Note: every value here is a machine-learned estimate of the named method's result; none was calculated or measured. Some random noise has been added.

The binding energy of the complex (neutral defects, positive = bound) obtained with surrogate hybrid DFT (HSE06) for the Cu-Pt pair (Cu_{i}–Pt_{i}) in zircon-type ZrSiO4 is 0.8 eV.
For the Mo(i)–Te(O) center in theta-Al2O3, the E_bind (isolated defects minus complex) for neutral pair from neutral constituents at the surrogate hybrid DFT (HSE06) level of theory is -0.8 eV.
Within surrogate hybrid DFT (HSE06), the pairing energy for neutral pair from neutral constituents (> 0 is attractive) for a gold substitutional on silicon paired with a hydrogen substitutional on oxygen in sinoite (disilicon dinitride oxide) comes to about 4.18 eV.
Entry for the V_Zn–F_Te center in zinc telluride (F-43m): surrogate hybrid DFT (HSE06) association energy (neutral pair from neutral constituents, energy cost of separating the pair) = about 2.2 eV.
Surrogate hybrid DFT (HSE06) | a pair made of gold at an interstitial site and a cobalt substitutional on boron (Auᵢ–Co_B) in h-BN | pairing energy for neutral defects (positive = bound) | 2.1 eV
If you need the binding energy (> 0 is attractive) for neutral pair from neutral constituents for Bi_Be-Bi_O in bromellite (beryllium oxide), surrogate hybrid DFT (HSE06) gives 3.02 eV.
With the surrogate hybrid DFT (HSE06) functional, the binding energy (positive if they attract) (between neutral defects) for an Ag–As defect pair (Ag_Hf–As_O) in hafnium oxide HfO2 (Pca21) works out to 3.02 eV.
For the binding energy (positive if they attract) (between neutral defects) for the vacancy–Sc complex (V_La–Sc_La) in A-La2O3, the surrogate hybrid DFT (HSE06) value is about 0.1 eV.
Based on surrogate hybrid DFT (HSE06), the association energy (neutral defects, > 0 is attractive) for a missing O atom adjacent to a Co atom occupying a Be lattice site (v_O–Co_Be) in bromellite (BeO) is estimated at about 1.9 eV.
Property: binding energy of the complex (neutral defects, positive if bound); system: Bi on Al's site next to Bi on La's site in rhombohedral LaAlO3 (R-3c); surrogate hybrid DFT (HSE06) value: about 1.1 eV.
Property: Eb for neutral defects (energy cost of separating the pair); system: the Naᵢ-Bi_O complex in wurtzite ZnO (P6₃mc, no. 186); surrogate hybrid DFT (HSE06) value: 0.9 eV.
Surrogate hybrid DFT (HSE06) association energy (neutral defects, positive = bound) for C on O's site next to interstitial vanadium in HfO2 (Pca21): about 5.42 eV.
Property: binding energy of the complex (neutral defects, > 0 is attractive); system: Nb on Cu's site next to Zr on Cu's site in Cu2O (Pn-3m); surrogate hybrid DFT (HSE06) value: 1.8 eV.
Within the surrogate hybrid DFT (HSE06) approximation, the association energy for neutral defects (positive means attraction) for a nearest-neighbor Se$_{\mathrm{O}}$–Ni$_{\mathrm{i}}$ pair in zircon (ZrSiO$_4$) takes the value 0.5 eV.
Estimated E_bind (isolated defects minus complex) for neutral pair from neutral constituents for Ag(Hf)–F(i) in zircon-type hafnium orthosilicate (surrogate hybrid DFT (HSE06)): 1.0 eV.
Our surrogate hybrid DFT (HSE06) estimate of the binding energy of the complex (energy cost of separating the pair) for neutral pair from neutral constituents for the vacancy-Li pair (V<sub>Al</sub>–Li<sub>Al</sub>) in theta-Al<sub>2</sub>O<sub>3</sub> is 2.38 eV.
This section concerns S incorporated on the As sublattice complexed with Mn at an interstitial site in cubic BAs, whose binding energy (positive if they attract) (between neutral defects) in surrogate hybrid DFT (HSE06) is 0.95 eV.
Checked the surrogate hybrid DFT (HSE06) complex binding energy for neutral pair from neutral constituents (positive if bound) for Cl on S's site next to Sb on S's site in 2H-WS2 (P63/mmc) and got 1.2 eV.
